crystal	space group	functional	absolute infrared intensity of the most intense band [km/mol]
In4Sn3GeAs4O24	P1	ML-r2SCAN meta-GGA	2831
Y(H2PO4)3	R3c	ML-r2SCAN meta-GGA	5238